Estimated by a model fitted to DFT

| crystal | symmetry | case | method | remark | result |
|---|---|---|---|---|---|
| monoclinic HfO2 | P2_1/c, #14 | complex formed by substitutional As on the O site and substitutional W on the Hf site | ML-estimated HSE06 hybrid DFT | - | binding energy (positive if they attract) (As_O(-1) + W_Hf(-1) → As_O–W_Hf(-2)) 0.76 eV |
| 4H-SiC | - | complex formed by substitutional Ba on the C site and the Be interstitial | ML-estimated HSE06 hybrid DFT | - | binding energy (positive if they attract) (Fermi level at mid-gap) 2.37 eV |
| ZrO2 | P21/c | N migration by the interstitial mechanism, monoclinic, charge +1 | estimated HSE06 hybrid DFT | - | migration barrier 2.53 eV |
| rutile GeO2 | P42/mnm | K on Ge's site next to a vacancy of Ge | ML-predicted HSE06 hybrid DFT | shallow levels aren't counted | transition level above valence band (+1/0) 0.96 eV |
| sapphire (Al2O3) | - | complex formed by substitutional Fe on the Al site and the Be interstitial | ML-HSE06 hybrid DFT | shallow levels aren't counted | transition level above valence band (+3/+2) 0.26 eV |
| diamond-cubic Ge | - | complex formed by a substitutional Fe atom and a substitutional N atom | ML-HSE06 hybrid DFT | shallow levels aren't counted | transition level above valence band (0/-1) 0.31 eV |
| β-Ga2O3 | C2/m | As on O's site next to Cl on O's site | ML-HSE06 hybrid DFT | shallow levels aren't counted | transition level above valence band (+4/+2) 1.41 eV |
| hexagonal BN | - | complex formed by the C interstitial and the F interstitial | ML-predicted HSE06 hybrid DFT | - | binding energy (positive if they attract) (C_i(+1) + F_i(-1) → C_i–F_i(0)) 2.7 eV |
| ordered Hf0.5Zr0.5O2 | Pc, #7 | complex formed by substitutional Li on the Zr site and substitutional Zn on the Hf site, ordered alloy phase | ML-HSE06 hybrid DFT | - | binding energy (positive if they attract) (Li_Zr(0) + Zn_Hf(0) → Li_Zr–Zn_Hf(0)) 1.29 eV |
| zircon-type HfSiO4 | - | complex formed by substitutional Se on the O site and substitutional Ta on the Si site | surrogate HSE06 hybrid DFT | - | binding energy (positive if they attract) (between neutral defects) 0.67 eV |
| low quartz (SiO2) | - | complex formed by substitutional Zn on the Si site and a missing O atom | estimated HSE06 hybrid DFT | - | binding energy (positive if they attract) (between neutral defects) 5.59 eV |
| sinoite (Si2N2O) | - | complex formed by a missing N atom and the Fe interstitial | estimated HSE06 hybrid DFT | shallow levels aren't counted | transition level above valence band (0/-1) 4.21 eV |
| wurtzite GaN | P6_3mc, #186 | complex formed by the C interstitial and the F interstitial | surrogate HSE06 hybrid DFT | - | binding energy (positive if they attract) (C_i(0) + F_i(-1) → C_i–F_i(-1)) 0.94 eV |
| bixbyite In2O3 | - | complex formed by a missing O atom and the Na interstitial | ML-estimated HSE06 hybrid DFT | - | binding energy (positive if they attract) (Fermi level at the host's own trapped hole's level) -0.65 eV |
| c-Si | - | complex formed by a substitutional N atom and the Cu interstitial | ML-HSE06 hybrid DFT | - | binding energy (positive if they attract) (N_Si(-1) + Cu_i(+1) → N_Si–Cu_i(0)) 1.51 eV |
| anatase TiO2 | - | Zn interstitial migration, q=0 | ML-estimated r2SCAN meta-GGA | - | migration barrier 0.83 eV |
| periclase (MgO) | - | complex formed by substitutional N on the O site and substitutional Ni on the Mg site | ML-HSE06 hybrid DFT | - | binding energy (positive if they attract) (Fermi level at the conduction band's bottom) -0.36 eV |
| 2H-MoS2 | P63/mmc | In on Mo's site next to a vacancy of Mo | ML-predicted HSE06 hybrid DFT | - | binding energy (positive if they attract) (In_Mo(-2) + v_Mo(-1) → In_Mo–v_Mo(-3)) 0.3 eV |
| w-AlN | - | complex formed by substitutional Sn on the Al site and substitutional Zr on the Al site | ML-HSE06 hybrid DFT | - | binding energy (positive if they attract) (Sn_Al(-1) + Zr_Al(+1) → Sn_Al–Zr_Al(0)) 1.19 eV |
| zinc-blende CdTe | F-43m | Sn on Cd's site next to Zr on Cd's site | estimated HSE06 hybrid DFT | - | binding energy (positive if they attract) (between neutral defects) 0.25 eV |
| bulk 2H-WSe2 | - | Sn interstitial migration, q=+1 | ML-predicted r2SCAN meta-GGA | - | migration barrier 1.37 eV |